Cs₃WCl₇ (space group P4/mbm) by ML-r²SCAN+U+rVV10 shifted to the HSE06 gap → refractive index at 589 nm (along c) 1.88